Nb2Co2NiPtRh (P4/nmm); ML-r2SCAN; plasmonic figure of merit −ε′/ε″ at 633 nm: 0.00
Lu3Zr3SbTeC4 (Amm2); ML-r2SCAN; plasmonic figure of merit −ε′/ε″ at 633 nm: 0.00
CaYAl (P63/mmc); ML-r2SCAN; plasmonic figure of merit −ε′/ε″ at 633 nm: 0.23
MgTi4S8 (C2/m); ML-r2SCAN; plasmonic figure of merit −ε′/ε″ at 633 nm: 0.00
Zn5In5Co4Ir2 (I4/mmm); ML-r2SCAN; plasmonic figure of merit −ε′/ε″ at 633 nm: 0.17
Ca5Co12B5Ru8 (Cmc21); ML-r2SCAN; plasmonic figure of merit −ε′/ε″ at 633 nm: 0.12
RbSc2Ti3N6 (P-3m1); ML-r2SCAN; plasmonic figure of merit −ε′/ε″ at 633 nm: 0.01
Mg5Si2Al (I4/mcm); ML-r2SCAN; plasmonic figure of merit −ε′/ε″ at 633 nm: 0.09
Ba18Sr6CaIn3Sn4 (P4/mmm); ML-r2SCAN; plasmonic figure of merit −ε′/ε″ at 633 nm: 0.21
Ti3Al5 (Pmmm); ML-r2SCAN; plasmonic figure of merit −ε′/ε″ at 633 nm: 0.04
ReOs (P-6m2); ML-r2SCAN; plasmonic figure of merit −ε′/ε″ at 633 nm: 0.02
Zr3Nb2Zn (P4mm); ML-r2SCAN; plasmonic figure of merit −ε′/ε″ at 633 nm: 0.22